Machine-learning estimates, not calculations

4H-SiC in P6_3mc, no. 186, B_C–Cl_Si; ML-estimated HSE; binding energy (energy released on pairing) for (B_C-Cl_Si)′ from B_C′ + Cl_Si^{×} 1.28 eV
baddeleyite-type HfO2, Fe_Hf–In_Hf; surrogate HSE; binding energy (energy released on pairing) for (Fe_Hf-In_Hf)^{×} from Fe_Hf^{•} + In_Hf′ 0.39 eV